# Values estimated by a neural network for known or invented materials (not simulated directly)

[ML-r2SCAN] tetragonal KAu₃Si₂ in I4/mcm: predicted band gap = 0.00 eV
[ML-r2SCAN+rVV10] monoclinic SrRh₄O₇(111) surface in C2/c: ionization energy = 4.24 eV
[ML-r2SCAN] monoclinic BeThSiO₅(011) surface in P2₁/c: ionization energy = 6.73 eV
[ML-HSE06 + spin-orbit coupling] Al₀.₆₈₇₅Ga₀.₃₁₂₅P₀.₃₇₅Sb₀.₆₂₅/AlGaSb (Al content 81.25%) heterojunction, strained to InP (001) (remark: this method failed a lab check): hole barrier from the first layer into the second = -0.40 eV